# ML estimates

AlIn7P8 [F-43m] was studied in ML-r2SCAN, where its isochoric specific heat at 298 K equals 0.332 J/(g K).